Predictions of a model fitted to DFT for known or invented materials (not simulated directly).

We ran ML-DFT-r2SCAN on the (001) surface of cadmium platinum gallium oxide Cd5Pt2Ga2O5 [P4/mmm] and found that its surface energy γ is 0.69 J m-2.

When the (010) surface of Rh5PdPt6 [Immm] is calculated with ML-DFT-r2SCAN, the surface energy γ is 2.12 J m-2.

We ran ML-DFT-r2SCAN on the (211) surface of Ca8Ti7GeO24 [I4/m] and found that its surface energy γ is 1.28 J m-2.

We ran ML-r2SCAN+U+rVV10 on the (010) surface of lead oxide PbO [Fmm2] and found that its surface energy γ is 0.24 J m-2.

We ran ML-DFT-r2SCAN on the (11-23) surface of strontium palladium selenide Sr3PdSe4 [R-3m] and found that its surface energy γ is 0.46 J m-2.

We ran ML-DFT-r2SCAN on Sr8Te31Pt17Rh2 (01-11) [P3m1] and found that its surface energy γ is 0.49 J m-2.

When the (100) surface of MgBiSb [P4/nmm] is calculated with ML-DFT-r2SCAN, the surface energy γ is 0.35 J m-2.

We ran ML-r2SCAN+rVV10 on the (001) surface of vanadium aluminum antimonide V5AlSb2 [I4/mcm] and found that its surface energy γ is 1.81 J m-2.

When the (001) surface of Sm11LuGa20O48 [F222] is calculated with ML-DFT-r2SCAN, the surface energy γ is 1.52 J m-2.

When the (121) surface of iridium germanide Ir4Ge3 [Pnma] is calculated with ML-DFT-r2SCAN, the surface energy γ is 1.48 J m-2.

We ran ML-r2SCAN+rVV10 on TeCl (30-1) [C2/m] and found that its surface energy γ is 0.19 J m-2.

When Zr6OPb (10-10) [R32] is calculated with ML-DFT-r2SCAN, the surface energy γ is 1.60 J m-2.